Rough figures, taken from calculations and perturbed at random.

Modelling hafnium oxide (010) [Pbca] covered by triclinic HZO(001) [baddeleyite (001)] with approximate r²SCAN+rVV10 with HSE06 band edges, one finds that the Ev(HfZrO4) - Ev(HfO2) is 0.34 eV.
The approximate r²SCAN+rVV10 with HSE06 band edges data give the Ev(Ba2TiO4) - Ev(HfO2) for cubic hafnium oxide (111) covered by monoclinic barium orthotitanate (010) as about 1.0 eV.
Checked the approximate r²SCAN+rVV10 with HSE06 band edges Ev(Cu3TaSe4) - Ev(ZnGeAs2) for P-43m Cu3TaSe4(110) on I-42d ZnGeAs2(110) and got -0.7 eV.
For P42/mnm SnO2(100) on Pmc21 ScAlN2(010) [wurtzite (10-10)], the approximate r²SCAN+rVV10 with HSE06 band edges Ev(SnO2) - Ev(ScAlN2) is -1.5 eV.
Evaluating the Ev(K2Te) - Ev(Rb2SnCl6) for Fm-3m K2Te(110) on Fm-3m Rb2SnCl6(110) with approximate r²SCAN+rVV10 with HSE06 band edges gives 2.70 eV.
The approximate r²SCAN+rVV10 with HSE06 band edges data give the Ev(Ge2Sb2Te5) - Ev(InAs) for P-3m1 Ge2Sb2Te5(0001) on F-43m InAs(111)A as -0.49 eV.
What does approximate r²SCAN+rVV10 with HSE06 band edges give for the Ev(TiNiSn) - Ev(AgInSe2) of F-43m TiNiSn(110) on I-42d AgInSe2(110)? 0.38 eV.
According to approximate r²SCAN+rVV10 with HSE06 band edges, the Ev(AlInN2) - Ev(AlInAs2) for Pmc21 AlInN2(100) [wurtzite (11-20)] on P-4m2 AlInAs2(112) [zincblende (110)] equals about -1.57 eV.
If approximate r²SCAN+rVV10 with HSE06 band edges is used for monoclinic neodymium disulfide (100) covered by tetragonal AlInAs2(001) [zincblende (100)] (remark: 4f levels left out), the resulting Ev(AlInAs2) - Ev(NdS2) is 1.38 eV.
The Ev(LiCl) - Ev(Ge) that approximate r²SCAN+rVV10 with HSE06 band edges assigns to Fm-3m LiCl(100) on Fd-3m Ge(100) is -3.5 eV.
Applied to orthorhombic strontium bismuth tantalate (110) covered by rhombohedral molybdenum disulfide (0001), approximate r²SCAN+rVV10 with HSE06 band edges gives the Ev(MoS2) - Ev(SrBi2Ta2O9) as about 1.3 eV.
Entry for rhombohedral sodium lutetium sulfide (10-14) covered by cubic barium oxide (100): approximate r²SCAN+rVV10 with HSE06 band edges Ev(BaO) - Ev(NaLuS2) = about -1.0 eV.
